# Surrogate-model predictions for real and hypothetical materials (not calculations)

- Sc (Im-3m, #229), La as a dilute alloying solute: ML-r²SCAN heat of solution from its element 0.67 eV
- amorphous Ba87Nb13 oxide: ML-r²SCAN (remark: a learned potential made the glass) static dielectric constant 17.4
- Zr29Ta8Ag43 (I-42m, #121): ML-r²SCAN energy of formation -0.02 eV per atom
- ZrOS (100) [P2_13] on a Li2O (111) [Fm-3m] substrate: ML-r²SCAN+rVV10 with HSE06 band edges valence offset (film less substrate) 1.14 eV
- amorphous As64La26Ti10 oxynitride with 20% N: ML-r²SCAN (remark: a learned potential made the glass) formation energy -2.16 eV/atom
- interface between a-Ga0.7Pr0.3O1.5 and 4H-SiC: ML-r²SCAN with hybrid band edges (remark: a learned potential made the glass; this method failed a lab check; 4f levels left out) electron barrier -0.42 eV
- amorphous B64C33N3 at 2.525 g/cm³: ML-r²SCAN+rVV10 (remark: a learned potential made the glass) formation energy 0.26 eV/atom
- NiNbO3F (P-1, #2), calculated at 300 K: ML-r²SCAN isotopically pure lattice thermal conductivity 7.2 W/(m K)
- TbCs3Se3 (R-3, #148): ML-r²SCAN+rVV10 bulk modulus 19.5 GPa
- Nb2CrO6 (P-31m): ML-HSE estimated band gap 0.16 eV
- TaS2 (0001) [P6_3/mmc] on GaP (110) [F-43m]: ML-r²SCAN+rVV10 with HSE06 band edges (remark: this method failed a lab check) electron barrier 1.63 eV
- LaBiCu2O2Se2 (P4mm), Y on O's site: ML-r²SCAN with HSE06 band edges (remark: further charges may be stable) transition level above valence band (+1/0) 0.82 eV
- Cu2Al2Te3S (C2), Co on Cu's site: ML-DD-RSH-CAM (remark: further charges may be stable) transition level above valence band (+1/0) 1.42 eV
- KCoGa6 (P4/mmm, #123), (1 1 2) slab: ML-r²SCAN+rVV10 surface energy 0.91 J/m²
- TiGeIn (P6_3/mmc, #194), neutral Ti vacancy, Ti-rich conditions: ML-r²SCAN defect formation energy 1.51 eV
- NbAl3 on a Cd2SeTe (110) substrate: ML-r²SCAN interface energy 1.26 J/m²
- TaMoB3 (Cmcm), (310) surface: ML-DFT-LDA surface energy 2.65 J/m²
- melt-quenched amorphous As4Se24S72 (at.%): ML-r²SCAN+rVV10 (remark: a learned potential made the glass) formation energy 0.08 eV/atom
- LuBi2 (P-3m1, #164), (01-11) slab: ML-r²SCAN+D4 work function 4.17 eV
- KTbO2 (R-3m, #166), antisite K on the Tb sublattice: ML-DD-RSH-CAM (remark: further charges may be stable; 4f levels left out) transition level above valence band (0/-1) 1.85 eV
- ordered V2W2.5Mo0.5 (P4/mmm, #123): ML-r²SCAN energy of formation -0.08 eV per atom
- Zn2InAl (Pmmn), (001) surface: ML-r²SCAN work function 4.17 eV
- TbZn (100) [Pm-3m] on LaN (100) [Fm-3m]: ML-r²SCAN+rVV10 with HSE06 band edges (remark: this method failed a lab check; 4f levels left out) electron barrier -0.49 eV
- MgS (100) [Fm-3m] on a Ba3In2O6 (001) [I4/mmm] substrate: ML-r²SCAN+rVV10 with HSE06 band edges valence offset (film less substrate) 1.12 eV